In place of calculations or measurements, all entries below give a machine-learned model's estimate of what the named method would yield. Some random noise has been added.

ML-estimated r2SCAN+rVV10 puts the work of separation (relaxed separated slabs minus the joined interface, per unit area, with the impurity on its preferred side) for the Mo(110)/Sc₂O₃(110) stack with S at 13.2 atoms per nm² between the layers (remark: this method failed a lab check: a work of adhesion's change between two substrates) at 0.5 J/m².
When a layer of Rh(001) on a substrate of LaScO₃(100) with 2.2e14 C atoms per square centimetre sandwiched between them (remark: not checked against measurements) is treated with ML-estimated r2SCAN meta-GGA, the relaxed work of adhesion is 1.36 J/m².
What does ML-estimated r2SCAN meta-GGA give for the relaxed interfacial work of separation of In(101) on TiSi-ended Ti₅Si₃(101̄1) with O at a dose of 1.1e15 cm^-2 between them (remark: not checked against measurements)? about 0.5 J/m².
In this work, the interfacial work of separation for an overlayer of Cu(111) on α-cristobalite-structured SiO₂(101) with 3.7e14 atoms/cm² of S at the buried interface (remark: not checked against measurements) at the ML-estimated r2SCAN meta-GGA level is about 0.09 J/m².
The predicted film-substrate work of separation (including relaxation, with the impurity remaining on the surface where it is more stable) for rutile-structured GeO₂(100) covered first with Cl at a coverage of 0.90 ML and then with Ag(001) (remark: not checked against measurements), using ML-estimated r2SCAN meta-GGA, is 0.1 J/m².
In the ML-estimated r2SCAN+rVV10 description of Au(001)/TaC(001) with F at a dose of 1.3e15 cm^-2 between film and substrate (remark: this method has passed no lab check, and failed one on pairs that react), the relaxed interfacial work of separation is 0.8 J/m².
Within the ML-estimated r2SCAN+rVV10 approximation, the work of separation after relaxation for a layer of CoAl(110) on a substrate of baddeleyite-structured ZrO₂(1̄11) with N impurities at 9.8e14 cm⁻² sandwiched between them (remark: this method failed a lab check: a work of adhesion's change between two substrates) takes the value about 1.90 J/m².
The ML-estimated r2SCAN+rVV10 prediction for the film-substrate work of separation (including relaxation, with the impurity remaining on the surface where it is more stable) of Hf-ended HfB₂(0001) covered first with Si at a dose of 9.8e14 cm^-2 and then with Sb(0001) (remark: this method has passed no lab check, and failed one on pairs that react) is 0.58 J/m².
